Learned estimates of DFT results for materials that may not exist (not first-principles results).

BaVCo4O7 [Cmc21] | ML-r2SCAN+U shifted to the HSE06 gap | 589 nm birefringence: 0.06
Mn₅Sn(PO₄)₆ [P1, #1] | ML-r2SCAN+U shifted to the HSE06 gap | 589 nm birefringence: 0.19
C₁₈H₁₂P₆O₄Zn [C2, #5] | ML-r2SCAN+rVV10 shifted to the HSE06 gap | 589 nm birefringence: 0.3
Rb2CaGe4Te4Se6 [P-3] | ML-r2SCAN+rVV10 shifted to the HSE06 gap | 589 nm birefringence: 0.4
ScCa₃N₃ [P6₃/mmc, #194] | ML-r2SCAN shifted to the HSE06 gap | 589 nm birefringence: 0.16
Lu₂Cu₃FeO₆ [C2/m, #12] | ML-r2SCAN+U | 589 nm birefringence: 0.3
LaGd₂O₄Br [P4/mmm, #123] | ML-r2SCAN shifted to the HSE06 gap | 589 nm birefringence: 0.04
BaFeTeO₆ [R3, #146] | ML-r2SCAN+U shifted to the HSE06 gap | 589 nm birefringence: 0.7
Ba3CuSb2O9 [C2/m] | ML-r2SCAN shifted to the HSE06 gap | 589 nm birefringence: 0.11
Rb₂PoF₆ [I4/m, #87] | ML-r2SCAN shifted to the HSE06 gap with spin–orbit coupling | 589 nm birefringence: 0.014
KFrSiTeSeS [C2/m] | ML-r2SCAN+rVV10 shifted to the HSE06 gap | 589 nm birefringence: 0.25
LiCoNiF₆ [P3̄1c, #163] | ML-r2SCAN+U shifted to the HSE06 gap | 589 nm birefringence: 0.03
SrMgF4 [C2/c] | ML-r2SCAN shifted to the HSE06 gap | 589 nm birefringence: 0.008
Cs₃SrLi₂Pa₃O₁₁ [P2₁/c, #14] | ML-r2SCAN shifted to the HSE06 gap | 589 nm birefringence: 0.05
Ba3GeSe4 [P4/mmm] | ML-r2SCAN+rVV10 shifted to the HSE06 gap | 589 nm birefringence: 0.8
Zr2SnO5 [C2/c] | ML-r2SCAN+U shifted to the HSE06 gap | 589 nm birefringence: 0.10